Machine-learning estimates, not calculations

4H-SiC, complex of substitutional oxygen on the carbon sublattice and a Te_C substitution by ML-estimated HSE06 -> equilibrium binding energy at mid-gap 0.15 eV
ferroelectric orthorhombic HfO2, one H atom in an interstitial position in the first coordination shell of the Cu_i defect by ML-estimated HSE06 (remark: shallow levels aren't counted) -> location of ε(0/-2) above the valence band edge 5.07 eV
α-quartz SiO2, nearest-neighbour configuration of the P_O substitutional defect and a single K interstitial by ML-HSE06 -> binding energy associated with P_O(0) + K_i(+1) → P_O–K_i(+1) 0.4 eV
wurtzite AlN, complex of carbon at a nitrogen site and a potassium atom at an interstitial site by ML-estimated HSE06 (remark: shallow levels aren't counted) -> transition level below conduction band (+4/+2) 5.57 eV
θ-Al2O3, Br_O + V_O complex [-1] by ML-estimated r2SCAN -> energy barrier for diffusion (excluding formation) 4.63 eV